Task: estimate the ML-r2SCAN with HSE06 band edges result for Sb vacancy in Ba3MgSb2O9 (P63/mmc) (remark: further charges may be stable).
Answer: transition level below conduction band (+1/0) 3.46 eV

Q: What does ML-r2SCAN give for TaW3Mo (Cm)?
A: The states at the Fermi level is 0.374 per eV per atom.

Task: estimate the ML-r2SCAN+rVV10 and r2SCAN result for Cs2NiSn2 (Cmcm).
Answer: electron polaron mass 0.74 m_e

Q: What does ML-r2SCAN give for CaTc2Ge2 (I4/mmm)?
A: The universal anisotropy index is 0.48.